Estimates from a network trained on simulations for real and hypothetical materials (not first-principles results):

Q: What does ML-r2SCAN+rVV10 give for C<sub>9</sub>H<sub>13</sub>NO<sub>2</sub>S (#4) (T = 300 K)?
A: The isotope-pure lattice thermal conductivity (LTC) is 1.45 W/m·K.

Task: estimate the ML-DFT-r2SCAN result for CsLa2HfSn2As3O17 (P-1) (at 300 K).
Answer: isotope-pure lattice thermal conductivity (LTC) 2.18 W/m·K

Q: What does ML-r2SCAN+rVV10 give for GeHP (#129) (temperature: 300)?
A: The isotopically pure average lattice thermal conductivity at 300 K (r2SCAN, BTE) is 18.4 W/m·K.

Task: estimate the ML-DFT-r2SCAN result for MgMnTe<sub>2</sub> (#166) (T = 300 K).
Answer: isotope-pure lattice thermal conductivity (LTC) 2.05 W/m·K